Estimates, from a fitted model

Columns: ML-estimated incompressibility [GPa]; ML-estimated Debye temperature [kelvin]; ML-estimated highest zone-centre phonon frequency [cm⁻¹]; ML-estimated enthalpy of formation from the elements [eV/atom]
Rb0.25EuNa0.75Fe4As4 = 53 250 307 -0.49
Rb₃Tl₂Br₉ = 12.5 110 198 -1.2
LiInGe (F-43m) = 52 310 252 -0.28
AsTa2 = 200 310 270 -0.46
Nb2.1Ni0.9Sn0.9 = 166 310 270 -0.28
BaSrBeF₆ = 57 340 707 -4.0
YCo₄Ge₁₂ = 118 390 300 -0.24
KZn₄As₃ (P6₃/mmc) = 38.6 230 228 -0.38
Ca₃In₂S₆ = 48.8 260 376 -1.6
Rb₂Ce(PO₄)₂ = 47.3 330 1103 -2.9
FeI = 22.4 150 234 -0.27
CaFePF = 83 430 443 -2.1
Dy3S6Sb = 63 270 345 -1.8
Cr2AlSn = 100 340 314 -0.07
NiIF = 28.5 200 404 -1.2
HfFe₂O₅ (P2₁/c) = 184 500 761 -2.5
H₄S₄BrNO₆ (P6/mmm) = 18.1 250 2638 -0.73
SiB₄ = 169 1100 1095 -0.05
Ca₃H₈ = 44.8 580 1552 -0.51
Ga₀.₁₅Cr₀.₈₅AgSe₂ = 60 190 276 -0.52
Ag₂MgO₈SrV₂ (P3̄) = 88 360 889 -2.3
Zr12W = 94 230 205 -0.04
Pt₅O₄ = 233 270 625 -0.36
ErSRh = 133 270 299 -1.4
SrGd₂In₂O₇ = 148 410 663 -2.9
K2CrP2O7 (P-421m) = 49.8 410 1140 -2.6
RbC₃ = 23.9 210 2438 0.12
TaO4 = 54 290 1135 -2.0
Ga₁₂SiB₆O₂₉ = 149 570 1387 -2.4
Bi₀.₉Nb₀.₁ClO = 49.2 210 581 -1.5
La₃ReS₈ = 64 260 423 -1.7
NaNiPO₄ (Pnma) = 85 580 1124 -2.2